# Properties predicted by machine learning for possibly hypothetical materials

Within ML-r2SCAN, tetragonal VMn$_{2}$Rh$_{9}$ (space group P4/mmm, No. 123) is found to have a bulk elastic modulus of 235 GPa. cubic beryllium diboride (BeB$_{2}$) (space group F$\bar{4}$3m, No. 216) was studied in ML-r2SCAN, where its bulk elastic modulus equals 198 GPa. orthorhombic AgHgF$_{6}$ (space group P2$_{1}$2$_{1}$2, No. 18) was studied in ML-r2SCAN, where its bulk elastic modulus equals 29 GPa. Within ML-r2SCAN, Fe3Ni9Pt4Au12 (space group I4/mmm) is found to have a bulk elastic modulus of 182 GPa. Ru2TaGe (space group P212121) was studied in ML-r2SCAN, where its bulk elastic modulus equals 253 GPa. Ge2OsTe2 (space group P-3) was studied in ML-r2SCAN+rVV10, where its bulk elastic modulus equals 97 GPa. orthorhombic Li$_{3}$AlMnGaMo$_{2}$O$_{8}$ (space group C222, No. 21) was studied in ML-r2SCAN+U, where its bulk elastic modulus equals 150 GPa. Within ML-r2SCAN, SrMg6CoCu7 (space group Pban) is found to have a bulk elastic modulus of 66 GPa. monoclinic Y$_{3}$Sc$_{5}$In$_{2}$Ni$_{3}$ (space group Cm, No. 8) was studied in ML-PBEsol, where its bulk elastic modulus equals 72 GPa. Within ML-r2SCAN, cubic La$_{21}$Mg$_{4}$Ni$_{8}$Bi$_{7}$ (space group Pm$\bar{3}$m, No. 221) is found to have a bulk elastic modulus of 49 GPa. Within ML-r2SCAN, tetragonal Mg$_{4}$V$_{4}$NiRu$_{7}$ (space group P4/mmm, No. 123) is found to have a bulk elastic modulus of 174 GPa. Within ML-r2SCAN+rVV10, monoclinic Rb$_{3}$Bi$_{2}$Br$_{9}$ (space group P2$_{1}$/c, No. 14) is found to have a bulk elastic modulus of 15 GPa.